Approximate values from a learned model for possibly hypothetical materials

ML-r²SCAN run on tetragonal CoC₂O₄ in #135, (110)-oriented surface finished: IP = 6.01 eV
ML-r²SCAN with hybrid band edges run on a-Al₂Be₂O₅ on top of 4H-SiC (remark: a learned potential made the glass; this method failed a lab check) finished: electron barrier height = 1.42 eV
ML-r²SCAN run on orthorhombic In₂SiS in #63, interchange of one In atom and one Si atom, charge: 0 finished: swap energy ΔE_swap for two nearby atoms = 1.15 eV
an ML model of a dielectric-dependent hybrid + spin-orbit coupling run on KNb₀.₇₅Sb₀.₂₅O₃/PbTiO₃ interface on a (001) LaScO₃ substrate (remark: this method failed a lab check) finished: conduction band offset of PbTiO₃ with respect to KNb₀.₇₅Sb₀.₂₅O₃ = 0.36 eV
ML-r²SCAN run on orthorhombic YBiGaSbO₇ in #74, calculated at 300 K finished: lattice thermal conductivity κl in the absence of isotopic disorder = 2.63 W/(m·K)
ML-r²SCAN run on Cd3PuO6 in R-3 finished: me* = 15.7 m_0
ML-r²SCAN+rVV10 run on CH8AsN3O4 in P21/c, at 300 K finished: lattice thermal conductivity κl in the absence of isotopic disorder = 2.26 W/(m·K)
ML-RPBE run on HfSi in Pnma, (001) surface finished: RPBE adsorption energy of H = -0.14 eV
ML-r²SCAN+rVV10 run on Ir(111) on top of Sr-terminated SrHfO₃(010) (remark: this method failed a lab check) finished: W_sep = 1.01 J m⁻²
ML-HSE06 run on rhombohedral ZnInAsO in #160 finished: predicted bandgap energy = 0.05 eV
ML-HSE06+D3 run on monoclinic TiIn₄Bi₂Ru₂S₁₅ in #14 finished: predicted bandgap energy = 1.22 eV
ML-r²SCAN run on tetragonal Sc₃MgIn₄ in #123, (112)-oriented surface finished: work function = 3.92 eV
ML-HSE06 run on monoclinic Ga₂GeCl₈ in #12 finished: predicted bandgap energy = 4.47 eV
ML-r²SCAN run on Na2GeO3 in C2/c, at 300 K finished: lattice thermal conductivity κl in the absence of isotopic disorder = 4.0 W/(m·K)
ML-HSE06 run on triclinic Bi₁₇W₃O₃₄ in #1 finished: optical permittivity ε_opt = 5.37
ML-r²SCAN run on hexagonal Sc₂O₂Se in #194, neutral vacancy on the O sublattice (V_O), oxygen-rich environment finished: ΔEf = 6.23 eV